Within ML-r²SCAN+rVV10, a PbSe(111)/GaSe(0001) (P6₃/mmc) stack (remark: this method failed a lab check) is found to have a work of separation of 0.21 J/m2.